Values estimated by a neural network (not calculations):

ML-r2SCAN+U run on Y2Co2O7 [P-1, #2] finished: E_f = -2.3 eV/atom